Estimates, from a fitted model

Table. ML-estimated formation enthalpy [eV/atom].
Cs2V2Cu3Ge4O17: -1.88
HoOs2: -0.31
Cu3AgICl6: -0.63
Al2Mg: -0.04
Sm2S4O15: -2.23
MgS6O13: -1.38
CuI2: -0.23
NaTl3Te2: -0.45
Tm0.25Gd0.75As (Fm-3m): -1.61
YbRhO3: -2.32
Zn2H3F: -0.59
P7Re3: -0.47
BiP: -0.02
B2O5: -1.59
Bi8S9: -0.31
Mg3P5: -0.56